Estimated by a model fitted to DFT

* monoclinic ordered Hf0.5Zr0.5O2 [No. 7], nearest-neighbor Sr(Hf)–Se(O) pair, an ordered alloy: ML-HSE06 (remark: shallow levels aren't counted) (4+/2+) thermodynamic transition level above the valence band edge 1.28 eV
* sapphire (aluminium oxide), nearest-neighbor H(i)–Cu(i) pair: ML-HSE06 (remark: shallow levels aren't counted) (2+/0) thermodynamic transition level above the valence band edge 4.87 eV
* wurtzite GaN [P63mc], P on N's site next to Sr on Ga's site: ML-predicted HSE06 (remark: shallow levels aren't counted) (4+/1+) thermodynamic transition level above the valence band edge 0.48 eV
* 4H-carborundum [No. 186], nearest-neighbor Sc(Si)–Al(C) pair: ML-predicted HSE06 (remark: shallow levels aren't counted) (2+/1+) thermodynamic transition level above the valence band edge 0.37 eV